We used a machine-learned model to estimate what the named method would give for every value below; these are not calculations or measurements. Some random noise has been added.

For a vacancy with one In on neighbouring lattice sites in Si-I after capturing interstitial manganese, the ML-predicted DFT-HSE06 interstitial trapping energy (energy before capture minus energy after, neutral charge states throughout) is 2.4 eV.
Using ML-predicted DFT-r2SCAN, we find that the segregation energy (final minus initial energy as the dopant leaves the semiconductor interior for the best interface site) for interstitial chromium at the CoSi2/Si (111) interface (remark: an idealized interface) is -3.35 eV.
Method: ML-predicted DFT-HSE06; property: Eb for neutral defects (energy cost of separating the pair); structure: chromium at the hafnium position paired with phosphorus at the oxygen position in o-HfO₂ (Pca2₁, No. 29); value: about 2.64 eV.
Within ML-predicted DFT-HSE06, the binding energy of the complex (neutral pair from neutral constituents, > 0 is attractive) for the complex formed by an interstitial Mn atom and an interstitial B atom in Ga1 In1 O4 Zn1 (P2/m, chemically ordered alloy) comes to 0.4 eV.
Result for beryllium on the Si sublattice at the buried interface of Yb-covered Si (001) (remark: an idealized interface), ML-predicted DFT-r2SCAN level, minimum segregation energy (interface minus semiconductor interior, at the most favourable site): about -1.46 eV.
For the (Ca_{C} + Pt_{C}) complex in cubic diamond (carbon), the complex binding energy (positive if bound) for neutral pair from neutral constituents at the ML-predicted DFT-HSE06 level of theory is 3.05 eV.
Entry for a layer of Pt (111) on a substrate of Ga-terminated 211 MAX-structured Ti2GaC (0001) with an amount of fluorine equivalent to 3/4 ML sandwiched between them (remark: not checked against measurements): ML-predicted DFT-r2SCAN work of separation = 2.03 J/m2.
Here the relaxed film-substrate work of separation for TaN (001) (rock salt type) coated with Ni (111), with fluorine at 0.61 monolayer coverage at the boundary (remark: this method has passed no lab check, and failed one on pairs that react) is given by ML-predicted r2SCAN+rVV10 as about 0.59 J/m2.
The ML-predicted DFT-HSE06 prediction for the Eb (positive if bound) for neutral pair from neutral constituents of a pair made of a substitutional vanadium impurity at the hafnium site and a substitutional boron impurity at the hafnium site in m-HfO2 is about 4.2 eV.
When Pd (001) bonded to rutile-structured SnO2 (101) with 10.4 atoms of chlorine per square nanometre in between (remark: this method failed a lab check: a work of adhesion's change between two substrates) is treated with ML-predicted r2SCAN+rVV10, the film-substrate work of separation (including relaxation, with the impurity remaining on the surface where it is more stable) is 0.7 J/m2.
When one sodium atom in an interstitial position at the buried interface of Sb-covered Ge (001) (remark: an idealized interface) is treated with ML-predicted DFT-r2SCAN, the interface segregation energy (lowest-energy interface site minus semiconductor bulk site) is -2.4 eV.
Result for the Ba_{Ge}–F_{i} center in diamond-cubic germanium (Fd-3m, No. 227), ML-predicted DFT-HSE06 level, complex binding energy (energy released on pairing) for neutral defects: 1.57 eV.
Result for a complex of oxygen-site sulfur and vanadium in an interstitial position in C-type O3Sc2, ML-predicted DFT-HSE06 level, association energy for neutral defects (positive means attraction): 0.4 eV.
At the ML-predicted DFT-r2SCAN level, the segregation energy (dopant energy at the best interface site minus that inside the semiconductor) for one chromium atom in an interstitial position at the Si (110) face beneath a layer of NbPt2 (remark: an idealized interface) is about -1.4 eV.
ML-predicted DFT-r2SCAN predicts the dopant segregation energy (best interface site relative to the semiconductor interior, negative if the interface is preferred) for substitutional bismuth on the Si site at the Ti5Si3 (Mn5Si3 type)/SiGe (001) interface (remark: an idealized interface) to be about -1.1 eV.
This section concerns the S–Br complex (S_N–Br_N) in h-BN, whose Eb for neutral pair from neutral constituents (positive means attraction) in ML-predicted DFT-HSE06 is 3.15 eV.
